Ta2WRh [P4/mmm] by ML-r²SCAN → transverse sound velocity 2.3 km/s
YTi2Mn20 [F-43m] by ML-r²SCAN → transverse sound velocity 3.4 km/s
Rb3Sc8S12 [P-43n] by ML-r²SCAN+rVV10 → transverse sound velocity 3.3 km/s
IrAu2Pt5 [C2/m] by ML-r²SCAN → transverse sound velocity 1.6 km/s
P3N3Br3F3 [Cmc2_1] by ML-r²SCAN+rVV10 → transverse sound velocity 1.5 km/s
Sr2Cu(BO3)2 [P1] by ML-r²SCAN → transverse sound velocity 2.8 km/s
ordered Mg0.5Zn0.5Pd [I4/mmm] by ML-r²SCAN → transverse sound velocity 2.5 km/s
C3H8O6P2Ca [P2_1/c] by ML-r²SCAN+rVV10 → transverse sound velocity 2.8 km/s
Cu2ScAlO4 [Cc] by ML-r²SCAN → transverse sound velocity 3.4 km/s
Mn6BSi [Amm2] by ML-r²SCAN → transverse sound velocity 3.8 km/s
Ti4Hf2BN [P-3m1] by ML-r²SCAN → transverse sound velocity 3.0 km/s
LaRhGa [P6_3mc] by ML-r²SCAN+rVV10 → transverse sound velocity 1.6 km/s